# Machine-learning estimates for real and hypothetical materials (not simulated directly)

Formula, Space group, System, Functional, Remark, Result
amorphous W11Si56S33, -, -, ML-r2SCAN with HSE06's shift, a learned potential made the glass; this method failed a lab check, estimated Tauc gap 1.69 eV
amorphous SiO2–HfO2 dielectric stack incorporating a layer of Nb–Sr–O with cation fractions of 50% Nb and 50% Sr, -, -, ML-r2SCAN meta-GGA, a learned potential made the glass; this method failed a lab check; the HfO2 is largely crystalline, threshold shift -0.678 V
film of YGa2 (0001) (P6/mmm) on MgAg (111) (Pm-3m), -, -, ML-r2SCAN+rVV10, this method failed a lab check, work of separation 2.39 J/m²
film of Ag3Sn (100) (Pmmn) on InSe (0001) (P6_3/mmc), -, -, ML-r2SCAN+rVV10, this method failed a lab check, work of separation 0.37 J/m²
MgNi3B2, P6_422, "neutral V_Ni center, Ni-rich", ML-r2SCAN meta-GGA, -, formation energy 2.11 eV
Si2Se3, P6_122, -, ML-r2SCAN+rVV10, -, bulk modulus 15.1 GPa
GeV3O8, P1, -, ML-r2SCAN meta-GGA, without LO-TO splitting, highest zone-center phonon 828 cm⁻¹
FeW on amorphous SiO2, -, -, ML-r2SCAN meta-GGA, a learned potential made the glass, unrelaxed work of separation 1.81 J/m²